Estimates from a network trained on simulations for real and hypothetical materials (not simulated directly):

Task: estimate the ML-r²SCAN result for PbGaO4B in Pnma, orthorhombic.
Answer: static relative permittivity 12.7